Calculated results with some random noise added

approximate HSE06 predicts that F on O's site next to a vacancy of Sn in rutile SnO2 (P42/mnm) (remark: the host may rearrange around F_O–v_Sn(+1); F_O–v_Sn can rearrange into a lower defect; v_Sn(0) can rearrange into a lower defect; the host may rearrange around v_Sn(0); v_Sn can rearrange into a lower defect) has a pairing energy for (F_O-v_Sn)^+ from F_O^+ + v_Sn^0 (positive = bound) of 1.29 eV.
approximate HSE06 gives the S_N–O_N pair in aluminum nitride (AlN) a pairing energy for (O_N-S_N)^2+ from O_N^+ + S_N^+ (positive = bound) of -0.43 eV.
approximate HSE06 gives the La_Al–Hf_Al pair in corundum (aluminum oxide) a pairing energy for (Hf_Al-La_Al)^+ from Hf_Al^+ + La_Al^0 (positive = bound) of 0.2 eV.
approximate HSE06 predicts that the N_O–In_Zn pair in zinc oxide (ZnO) has a pairing energy for (In_Zn-N_O)^0 from In_Zn^+ + N_O^- (positive = bound) of 0.83 eV.
approximate HSE06 gives the point defect Sr_La in rhombohedral perovskite LAO a (0/−) level relative to the valence band maximum of -0.19 eV.
approximate r2SCAN gives zinc hopping between interstitial positions in rhombohedral yttrium oxyfluoride (R-3m) (q = +2) a migration energy for two-dimensional diffusion in the (0 0 1) plane of 2.16 eV.
approximate r2SCAN gives oxygen hopping between interstitial positions in 4H-silicon carbide (P6_3mc) (q = 0) a migration energy for two-dimensional diffusion in the (0 0 1) plane of 2.69 eV.
approximate HSE06 predicts that the Zr_Hf–Si_Hf pair in hafnia (HfO2) (Pca2_1) has a (0/−) level's depth below the conduction band minimum of 0.95 eV.
approximate HSE06 gives the Sr_Hf–La_Hf pair in HZO (HfZrO4) (Pc) (modeled as an ordered alloy) (remark: the host may rearrange around La_Hf–Sr_Hf(-1)) a pairing energy for (La_Hf-Sr_Hf)^- from La_Hf^- + Sr_Hf^0 (positive = bound) of -0.51 eV.
approximate HSE06 predicts that Al on Ga's site next to Mn on Ga's site in wurtzite GaN (P63mc) has a pairing energy for (Al_Ga-Mn_Ga)^- from Al_Ga^0 + Mn_Ga^- (positive = bound) of 0.33 eV.
approximate HSE06 gives the Sn_Ga–O_As pair in gallium arsenide (GaAs) a (2+/0) level relative to the valence band maximum of -0.25 eV.
approximate HSE06 gives the Mg_Zr–Ca_Zr pair in monoclinic zirconium dioxide (remark: the host may rearrange around Ca_Zr–Mg_Zr(0); the host may rearrange around Ca_Zr–Mg_Zr(-1)) a (0/−) level relative to the valence band maximum of 0.99 eV.
approximate HSE06 gives the Zn_In–Sn_In pair in bixbyite indium(III) oxide (Ia-3) (remark: the host may rearrange around Zn_In(+1)) a pairing energy for Fermi level at the host's own trapped hole's level (positive = bound) of -0.59 eV.
approximate HSE06 predicts that the Mn_i–B_Si pair in silicon (Si) (remark: at or just beyond a band edge in HSE06) has a (0/−) level relative to the valence band maximum of 1.27 eV.
approximate HSE06 predicts that the Zr_La–Ge_La pair in hexagonal lanthana (P-3m1) (remark: Ge_La–Zr_La(0) has rearranged away from the named sites; the host may rearrange around Ge_La–Zr_La(0); a level of Zr_La(0) may be missing) has a pairing energy for neutral defects (positive = bound) of 2.43 eV.
approximate r2SCAN predicts that fluorine hopping between interstitial positions in zircon-type hafnium silicate (I4_1/amd) (q = +1) has a migration barrier height along [1 0 0] of 1.76 eV.
approximate HSE06 predicts that the Sn_Ge–Sn_Ge pair in germanium (Ge) has a pairing energy for neutral defects (positive = bound) of -0.17 eV.
approximate HSE06 predicts that the v_P–Se_P pair in indium phosphide (InP) (remark: the host may rearrange around Se_P–v_P(0)) has a pairing energy for neutral defects (positive = bound) of 0.92 eV.
approximate HSE06 gives the Sn_Si–Ge_Si pair in α-quartz silica (P3_221) (remark: the host may rearrange around Ge_Si–Sn_Si(-2); a lower state of Ge_Si–Sn_Si(-2) may be missing) a (−/2−) level relative to the valence band maximum of 6.38 eV.
approximate HSE06 gives the Fe_Ga–Ca_Ga pair in monoclinic gallium(III) oxide a pairing energy for neutral defects (positive = bound) of 0.69 eV.
approximate HSE06 predicts that chlorine hopping between interstitial positions in bixbyite scandia (Ia-3) (q = +1) has a migration barrier in all three dimensions of 1.96 eV.
approximate HSE06 gives S on As's site next to interstitial H in CuAu-I ordered InGaAs2 (P-4m2) (an ordered alloy) a pairing energy for (S_As-H_i)^0 from S_As^+ + H_i^+ + 2 e⁻ (positive = bound) of -0.03 eV.
approximate HSE06 predicts that the H_i–N_O pair in copper(I) oxide (Cu2O) (Pn-3m) has a pairing energy for neutral defects (positive = bound) of 1.63 eV.
approximate HSE06 gives a vacancy of Ca next to a vacancy of Ca in CaF2 (Fm-3m) (remark: the host may rearrange around v_Ca–v_Ca(-2)) a pairing energy for (v_Ca-v_Ca)^2- from v_Ca^- + v_Ca^- (positive = bound) of 0.99 eV.
approximate HSE06 predicts that Al on B's site next to a vacancy of B in h-BN (P63/mmc) (remark: Al_B–v_B(-2) has rearranged away from the named sites; Al_B–v_B(-3) has rearranged away from the named sites; Al_B–v_B(-3) may not be converged) has a (2−/3−) level relative to the valence band maximum of 5.06 eV.
approximate HSE06 gives the N_O–Al_Ti pair in anatase titanium dioxide (I4_1/amd) a (4+/+) level's depth below the conduction band minimum of 1.49 eV.